Estimated by a model fitted to DFT

| Compound | Space group | Case | Theory | Remark | Result |
|---|---|---|---|---|---|
| α-Al2O3 | R-3c | interstitial Na immediately neighbouring substitutional W on the Al site | surrogate HSE06 | shallow levels aren't counted | 0/-1 thermodynamic level (from VBM) 6.73 eV |
| monoclinic ZrO2 | - | nearest-neighbor pair of Ta on the Zr site and Sn at a Zr site | ML-HSE06 | - | binding energy of the complex formed via Sn_Zr(-2) + Ta_Zr(0) → Sn_Zr–Ta_Zr(-2) 0.12 eV |